These calculated values have been blurred a little, so none is exact

low quartz (SiO₂), V_Si–P_Si by approximate HSE06 (remark: P_Si–v_Si(+1) may not be converged) => transition level above valence band (+1/0) 2.38 eV
AlN, V_N–V_Al by approximate HSE06 => transition level above valence band (+2/+1) 1.14 eV
monoclinic ZrO2 (P21/c), Al on Zr's site next to Cl on O's site by approximate HSE06 (remark: the host may rearrange around Al_Zr–Cl_O(+4)) => transition level above valence band (+4/0) 0.49 eV